GaPO₃ in P6₃cm, #185; ML-r2SCAN+U; stiffness matrix element C33 73 GPa
Nb₂Ru₃ in Cmcm, #63; ML-r2SCAN; vibrational free energy at 600 K -149 meV atom⁻¹
6H-SiC(0001)/NbIr interface; ML-r2SCAN with HSE06 band edges (remark: this method failed a lab check); hole barrier height 1.86 eV
AlZrTaO₆ in P4₂nm, #102; ML-r2SCAN; me*[001] 0.90 m_0
Hf₂Ru₃S in P4/mmm, #123; ML-r2SCAN; universal anisotropy 0.43
Sr5Pt2O9 in P321, N on O's site; ML-DD-RSH-CAM (remark: further charges may be stable); (0/−) charge transition level below the CBM 2.49 eV
Na2HfF6 in P-31m; ML-r2SCAN; hole density-of-states effective mass 20.3 m_0
ordered Hg₀.₅Zn₀.₅O in C2/m, #12; ML-r2SCAN; Young modulus 58 GPa
a-Sn–In–Zn–Al–O (28.4 at.% Sn, 3.1 at.% In, 1.7 at.% Zn, 1.4 at.% Al and 65.3 at.% O); ML-r2SCAN+rVV10 (remark: a learned potential made the glass); avg. CN of cations 5.78
YbZn₂Nb₂ in P3̄m1, #164; ML-r2SCAN+rVV10; hyperbolic spectral bandwidth Δ(ħω) 0.000 eV
CaLu₂O₄ in Pna2₁, #33; ML-r2SCANh, of the electrons alone, at long wavelengths; optical refractive index 1.93
SrIrCuGa in R3m; ML-r2SCAN; real dielectric function ε1(633 nm) -4.1
Sr2Al6BiB2As in Cm; ML-r2SCAN; imaginary dielectric function ε2 (interband only) at 1.25 eV 14.5
YAu2Ca2 in C2/m; ML-r2SCAN (remark: probably metallic, and in good metals electrons carry most of the heat); minimum phonon thermal conductivity 0.389 W/(m K)
Ca₄TiN₄ in P1̄, #2, substitutional Co impurity at the Ti site; ML-HSE06 (remark: further charges may be stable); (0/−) charge transition level below the CBM 1.03 eV
P63/mmc CuAlO2(10-10) on C2/m Ga2O3(100); ML-r2SCAN+rVV10; shortest interfacial contact distance 1.94 Å